Estimates for ideal, clean interfaces

With ML-r²SCAN+rVV10, we obtain for a film of P6₃/mmc RhTe (10-10) on Im-3m Nb (110) a work of separation of 3.02 J/m². With ML-r²SCAN+rVV10, we obtain for a film of Pnma TiB (001) on Pm-3n Nb₃Sn (100) a work of separation of 4.14 J/m². Calculations on P63/mmc Cr2AlC(0001) on R-3m GeSb2Te4(0001) with ML-r²SCAN+rVV10 (remark: this method failed a lab check: work of separation) yield a work of separation of 2.13 J/m². Calculations on a film of P4/mmm CuAu (001) on I4/m Nb₅Se₄ (100) with ML-r²SCAN+rVV10 yield a work of separation of 1.34 J/m². Calculations on a film of Im-3m W (111) on Pm-3n V₃Si (111) with ML-r²SCAN+rVV10 yield a work of separation of 5.64 J/m². With ML-r²SCAN+rVV10, we obtain for a film of Fm-3m NbN (100) on Pm-3m LuMg (110) a work of separation of 2.79 J/m². Calculations on a Zr (0001) coating on anti-CdI2-type Ta₂C (01−11) with ML-r²SCAN+rVV10 (remark: this method has passed no lab check, and failed one on pairs that react) yield a work of separation of 4.16 J/m². Calculations on a film of R-3m Bi (0001) on P-3m1 MgBe₂N₂ (0001) with ML-r²SCAN+rVV10 (remark: this method failed a lab check: work of separation) yield a work of separation of 0.35 J/m². With ML-r²SCAN+rVV10, we obtain for AgMg(110) on YB-ended YB2(11−21) (aluminium diboride structure) (remark: this method has passed no lab check, and failed one on pairs that react) a work of separation of 1.94 J/m². Calculations on a film of P4/nmm InBi (001) on I4/mcm Mo₂B (001) with ML-r²SCAN+rVV10 yield a work of separation of 2.36 J/m². With ML-r²SCAN+rVV10, we obtain for a film of Pm-3m BaSnO₃ (100) on Cmcm Sr₃Sn₂O₇ (100) a work of separation of 2.93 J/m². With ML-r²SCAN+rVV10, we obtain for Pbcn MgNb2O6(100) on Pnma LaRhO3(110) a work of separation of 2.58 J/m². Calculations on a film of Pm-3m HoRh (110) on Fm-3m ErSb (100) with ML-r²SCAN+rVV10 yield a work of separation of 1.75 J/m². With ML-r²SCAN+rVV10, we obtain for P21/m Pt6Si5(001) on R-3m RbDyO2(0001) (remark: this method failed a lab check: work of separation) a work of separation of 0.7 J/m². Calculations on Pnma Sn2S3(001) on I-4 InPS4(100) with ML-r²SCAN+rVV10 yield a work of separation of 0.23 J/m². With ML-r²SCAN+rVV10, we obtain for Fd-3m Ti2C(100) on Pm-3m KMnF3(100) (remark: this method failed a lab check: work of separation) a work of separation of 2.66 J/m². With ML-r²SCAN+rVV10, we obtain for a Ta (110) coating on Si₃N₄ (10−10) (β-silicon nitride type) (remark: this method failed its lab check) a work of separation of 3.43 J/m². Calculations on a film of P4₂/mnm MoO₂ (100) on Fm-3m Ac (111) with ML-r²SCAN+rVV10 yield a work of separation of 2.73 J/m². Calculations on a film of P4/nmm HfSiS (001) on Pca2₁ HfO₂ (100) with ML-r²SCAN+rVV10 (remark: this method failed a lab check: work of separation) yield a work of separation of 1.85 J/m². With ML-r²SCAN+rVV10, we obtain for Pm-3m NbRh3(100) on Pbam Bi2Al4O9(001) (remark: this method failed a lab check: work of separation) a work of separation of 1.78 J/m². Calculations on Cmcm TaB(001) on Cmcm Nb2B3(010) with ML-r²SCAN+rVV10 yield a work of separation of 4.78 J/m². With ML-r²SCAN+rVV10, we obtain for a film of P6₃/mmc Ti₂GaC (0001) on Cmcm Fe₃Al₂Si₄ (001) a work of separation of 4.34 J/m². Calculations on a film of P4/mmm MnPt (101) on Pmn2₁ Te₂SO₇ (010) with ML-r²SCAN+rVV10 (remark: this method failed a lab check: work of separation) yield a work of separation of 0.61 J/m². Calculations on V(110) on W-ended WC(0001) (tungsten carbide structure) with ML-r²SCAN+rVV10 (remark: this method has passed no lab check, and failed one on pairs that react) yield a work of separation of 6.08 J/m². Calculations on an Ir (001) coating on ζ-Fe2N-type Mo₂C (110) with ML-r²SCAN+rVV10 (remark: this method has passed no lab check, and failed one on pairs that react) yield a work of separation of 5.4 J/m². Calculations on a film of Fd-3m LiGa (111) on Pm-3m LuMg (100) with ML-r²SCAN+rVV10 yield a work of separation of 1.89 J/m². Calculations on a film of P6₃22 BaAl₂O₄ (0001) on Cmc2₁ Al₄CO₄ (110) with ML-r²SCAN+rVV10 yield a work of separation of 1.85 J/m². Calculations on a film of P4₂/mnm MnF₂ (101) on P-3m1 SrMg₂Bi₂ (10-11) with ML-r²SCAN+rVV10 yield a work of separation of 0.8 J/m². With ML-r²SCAN+rVV10, we obtain for a film of P6₃/mmc Ta₂GaC (0001) on Fm-3m Li₂Se (110) (remark: this method failed a lab check: work of separation) a work of separation of 1.46 J/m². Calculations on a film of P4/mmm CoPt (001) on P6₃/mmc ScTe (10-13) with ML-r²SCAN+rVV10 yield a work of separation of 3.16 J/m². Calculations on a K (110) coating on Nb-terminated aluminium diboride-type NbB₂ (0001) with ML-r²SCAN+rVV10 (remark: this method has passed no lab check, and failed one on pairs that react) yield a work of separation of 0.77 J/m². Calculations on a film of P6₃/mmc Hf₂S (0001) on P4/mmm Ba₂Nb₅O₉ (001) with ML-r²SCAN+rVV10 yield a work of separation of 2.83 J/m².